Approximate values: calculated results with some random noise added.

Modelling PdGa on InGaAs2(001) (remark: this method failed its lab check) with approximate r²SCAN with HSE06 band edges, one finds that the n-type SBH is 0.0 eV.
Entry for VP4 on 3C-SiC(001) (remark: this method failed its lab check): approximate r²SCAN with HSE06 band edges n-type SBH = about -0.20 eV.
What does approximate r²SCAN with HSE06 band edges give for the n-type SBH of PdSb2 on AlSb(110) (remark: this method failed its lab check)? 0.69 eV.
Turning to cubic Cu₃Au(100) on triclinic Nb₂Se₉(001) (remark: this method failed a lab check: a barrier's change between two metals on one substrate), the approximate r²SCAN+rVV10 with HSE06 band edges n-type SBH amounts to 0.5 eV.
Note on rock-salt GdSb(100) on cubic Y₃Al₅O₁₂(100) (remark: this method failed a lab check: a barrier's change between two metals on one substrate; 4f levels left out): n-type SBH with approximate r²SCAN+rVV10 with HSE06 band edges is 1.9 eV.
Here the n-type SBH for hexagonal Hf₅Ge₃(101̄0) on cubic FeSi(110) (remark: this method failed a lab check: a barrier's change between two metals on one substrate) is given by approximate r²SCAN+rVV10 with HSE06 band edges as about 1.0 eV.
If approximate r²SCAN with HSE06 band edges is used for Al on BAs(110) (remark: this method failed a lab check: a barrier's change between two contacts on one III–V crystal; this method failed a lab check: a barrier's change between two nitrides or other such compounds on Si or Ge), the resulting n-type SBH is about 1.20 eV.
The entry for TiSi₂(010) [Cmcm] on cubic TiCoSb(110) (remark: this method failed a lab check: a barrier's change between two metals on one substrate) records the approximate r²SCAN+rVV10 with HSE06 band edges n-type SBH as about 0.64 eV.
The approximate r²SCAN with HSE06 band edges prediction for the n-type SBH of α-Ga₂O₃(0001) with a NbCr₂ overlayer (remark: this method failed its lab check) is about 0.14 eV.
Estimated n-type SBH for trigonal Co₂AlSi₂(112̄0) on cubic GaP(110) (remark: this method failed a lab check: a barrier's change between two metals on one substrate) (approximate r²SCAN+rVV10 with HSE06 band edges): 1.4 eV.
The approximate r²SCAN with HSE06 band edges functional places the n-type SBH for V2AlC on Ge(001) (remark: this method failed its lab check) at about 0.73 eV.
In the case of tetragonal W₅Si₃(110) on TiO₂(100) [P4₂/mnm] (remark: this method failed a lab check: a barrier's change between two metals on one substrate), the n-type SBH from approximate r²SCAN+rVV10 with HSE06 band edges is about 0.82 eV.
The n-type SBH that approximate r²SCAN with HSE06 band edges assigns to GaN(0001) with a TaIr overlayer (remark: this method failed its lab check) is 1.6 eV.
Estimated n-type SBH for Co(0001) on LaOBr(001) (matlockite structure) (approximate r²SCAN+rVV10 with HSE06 band edges): about 1.72 eV.
The table lists the approximate r²SCAN+rVV10 with HSE06 band edges n-type SBH for hexagonal ZrNi₃(101̄0) on cubic BaZrO₃(100) (remark: this method failed a lab check: a barrier's change between two metals on one substrate) as about 0.8 eV.
For the n-type SBH for InGaP₂(001) with a CuAl overlayer (remark: this method failed its lab check), the approximate r²SCAN with HSE06 band edges value is about 0.42 eV.
For the n-type SBH of Bi(0001) on AlF3(11−20) (rhombohedral trifluoride structure), approximate r²SCAN+rVV10 with HSE06 band edges yields about 1.47 eV.
Note on Si(111) with a Hf₃Si₂ overlayer, with interfacial Au (remark: this method failed its lab check): n-type SBH with approximate r²SCAN with HSE06 band edges is about 0.44 eV.
